Approximate values from a learned model for real and hypothetical materials (not first-principles results):

Calculations on Co3GeIrPd3Pt2Rh18 in C2/m with ML-r2SCAN yield a Fermi-level density of states of 1.1 per eV per atom.
With ML-r2SCAN, we obtain for Sr8Rh2P in C2/m a Fermi-level density of states of 0.60 per eV per atom.
Calculations on BaCoAl4 in Pmma with ML-r2SCAN yield a Fermi-level density of states of 0.42 per eV per atom.
With ML-r2SCAN, we obtain for Sr2Zn5Au3 in Cmc21 a Fermi-level density of states of 0.42 per eV per atom.